Properties predicted by machine learning for possibly hypothetical materials (not simulated directly).

ML-r2SCAN+rVV10 predicts that Y(0001) on YOF(0001) (rhombohedral oxyfluoride structure) (remark: this method failed a lab check) has a work of separation of 0.8 J/m².
ML-r²SCAN predicts that tetragonal Fe$_{2}$In$_{3}$ (I4/mmm, No. 139) has a shear modulus of 37 GPa.